Surrogate-model predictions

| crystal | symmetry | case | theory | migration barrier [eV] |
|---|---|---|---|---|
| ZrO2 | P42/nmc | Te migration by the interstitial mechanism, tetragonal, charge +6 | ML-predicted r2SCAN | 3.12 |